Estimates for ideal, clean interfaces

## orthorhombic NdBO3(101) grown on triclinic CaGe2O5(100)
ML-r2SCAN+rVV10 results
work of separation: 1.12 J/m²

## cubic CoSi2(111) grown on tetragonal PdHg(110)
ML-r2SCAN+rVV10 results
work of separation: 2.23 J/m²

## Pnma CaTiO3(001) on Pnma LaGaO3(001)
ML-r2SCAN+rVV10 results
work of separation: 2.79 J/m²

## zircon-type ZrSiO4(110) grown on matlockite-type BaHBr(001)
ML-r2SCAN+rVV10 results
work of separation: 0.44 J/m²